Rough figures, taken from calculations and perturbed at random

Crystal; Space group; Case; Functional; Remark; +3/+1 charge-state transition energy above the VBM [eV]
monoclinic HfO2; P21/c; complex of F in place of one O atom and S on the O site; approximate HSE06; a level of F_O–S_O may be missing; 1.67